Output of a DFT surrogate for materials that may not exist (not first-principles results)

Q: What does an ML model of a learned potential give for S48Ge35Si17 glass?
A: The density is 2.77 g/cm³.

Q: What does ML-r2SCAN give for CaMg3O4 [P3121, #152] (at 300 K)?
A: The isotopically pure lattice thermal conductivity is 8.7 W/(m K).

Task: estimate the ML-r²SCAN+rVV10 result for NaBC6H3F5 [P21, #4].
Answer: energy of formation -1.12 eV per atom

Q: What does ML-r2SCAN give for the (-212) face of Al8Co9Sb2 [P-1, #2]?
A: The adsorption energy of H2O by r2SCAN is -0.55 eV.

Task: estimate the ML-r²SCAN+rVV10 with HSE06 band edges result for 1L PtTe2 supported on Cd(0001) (remark: this method failed a lab check).
Answer: electron barrier 0.54 eV

Task: estimate the ML-r²SCAN+U result for the (110) face of AlNbO4 [C2/m, #12].
Answer: ionization potential 7.30 eV

Q: What does ML-r2SCAN give for As2Ga2O7Rb2 [P-3m1, #164]?
A: The energy of formation is -1.84 eV per atom.

Task: estimate the ML-r²SCAN+U result for La2FeMoO6 [P21/c] (remark: without LO-TO splitting).
Answer: top optical phonon 654 cm⁻¹

Q: What does ML-r²SCAN+U give for Hg2NiTiO6 [P4/mmm]?
A: The energy of formation is -1.23 eV per atom.

Q: What does ML-r2SCAN give for the (100) face of Fe3NbZn12 [P4/mmm, #123]?
A: The surface energy is 1.47 J/m².

Q: What does ML-HSE06 + spin-orbit coupling give for In0.5Al0.5As/Si0.8125Ge0.1875 grown on In0.25Ga0.75As(110) (remark: this method failed a lab check)?
A: The electron barrier from the first layer into the second is -0.46 eV.

Q: What does ML-r2SCAN give for the (10-1) face of Ca4O5Sn [C2/m, #12]?
A: The surface energy is 0.52 J/m².

Task: estimate the ML-r2SCAN result for non-crystalline Ni82Zn8W7Co3 (remark: a learned potential made the glass; the modulus is about 15% above a fully relaxed glass's).
Answer: Young's modulus 132 GPa

Task: estimate the ML-HSE06 result for iron replacing zinc (Fe_{Zn}) in O5Sn2Zn [Cmcm, #63] (remark: further charges may be stable).
Answer: transition level above valence band (+1/0) 2.31 eV

Q: What does ML-r²SCAN with HSE06 band edges give for ScPd2Ga/CdS(0001) (remark: this method failed a lab check)?
A: The electron barrier is -0.20 eV.

Q: What does an ML model of the study of a defect (r²SCAN+rVV10, against HSE06's band edges) give for interstitial H in RhSbTe [P213] (remark: further charges may be stable)?
A: The defect's formation energy in mid-gap, under the growth that favours it is 1.18 eV.

Q: What does ML-r2SCAN give for the (10-1) face of CeCuMgS3 [P21/m, #11]?
A: The surface energy is 0.56 J/m².

Task: estimate the ML-r²SCAN+rVV10 result for RuO2(100) with a Nb(110) overlayer (remark: this method failed a lab check).
Answer: work of separation 5.41 J/m²

Q: What does ML-r2SCAN give for the (0001) face of Ag5Pd2SbZn2 [P-6m2, #187]?
A: The surface energy is 0.77 J/m².

Task: estimate the ML-r2SCAN result for Fe6Ga3Mn4PtTi5 [C2, #5].
Answer: bulk modulus 125 GPa

Task: estimate the ML-r²SCAN+D3 result for Se37As35Si21Ge7 glass (remark: a learned potential made the glass).
Answer: formation energy -0.12 eV/atom

Task: estimate the ML-r²SCAN with HSE06's shift result for SiO2-MgO-B2O3-Ta2O5 glass (25.3 mol% MgO, 12 mol% B2O3 and 8.4 mol% Ta2O5, balance SiO2) (remark: a learned potential made the glass; this method failed a lab check).
Answer: estimated Tauc gap 5.48 eV

Task: estimate the ML-r²SCAN with HSE06's shift result for amorphous B16Si5Se79 (remark: a learned potential made the glass; this method failed a lab check).
Answer: estimated Tauc gap 1.73 eV

Q: What does ML-r2SCAN give for the (131) face of PtRb6Sn [Amm2, #38]?
A: The surface energy is 0.12 J/m².